Approximate values: calculated results with some random noise added.

When Fdd2 PdF4(010) on P-4m2 Si3Ge(210) [diamond structure (310)] is treated with approximate r²SCAN+rVV10, the work of separation is about 5.6 J/m².
If you need the work of separation for P4/mmm TiAlN2(001) [rock salt (100)] on Pmn21 Ag3AsS4(010) (remark: this method failed a lab check: work of separation), approximate r²SCAN+rVV10 gives 2.24 J/m².
Turning to Ba (110)/LaAlO<sub>3</sub> (11−20) (rhombohedral perovskite structure) (remark: this method failed a lab check: a work of adhesion's change between two substrates), the approximate r²SCAN+rVV10 work of separation amounts to about 0.6 J/m².
With approximate r²SCAN+rVV10, the work of separation for cubic LiZn (110) on top of γ-Mg<sub>2</sub>GeO<sub>4</sub> (110) (remark: this method failed a lab check: work of separation) is 2.8 J/m².
Question: For P-62m TaN(10-11) on I4mm BaSrTi2O6(100) [perovskite (110)] (remark: this method failed a lab check: work of separation), what is the work of separation in approximate r²SCAN+rVV10? Answer: 2.3 J/m².
If you need the work of separation for Re (0001)/KBr (110) (rock salt structure) (remark: this method failed a lab check: a work of adhesion's change between two substrates), approximate r²SCAN+rVV10 gives 0.4 J/m².
The approximate r²SCAN+rVV10 number for the work of separation of Sn (100)/Mo<sub>2</sub>C (101) (ζ-Fe2N structure) is about 2.64 J/m².
The predicted work of separation for CsCl-type TiTc (100) on top of cubic TaC (100), using approximate r²SCAN+rVV10, is 5.9 J/m².
For rhombohedral LaCuO<sub>2</sub> (01-12) on top of rhombohedral RbSmSe<sub>2</sub> (11-20), the approximate r²SCAN+rVV10 work of separation is about 0.70 J/m².
The approximate r²SCAN+rVV10 work of separation for cubic Rb<sub>2</sub>O (110) on top of cubic Mg<sub>3</sub>P<sub>2</sub> (110) is about 1.4 J/m².
We consider hexagonal YSi<sub>2</sub> (10-11) on top of B1 ThSe (100), for which the approximate r²SCAN+rVV10 work of separation is 1.25 J/m².
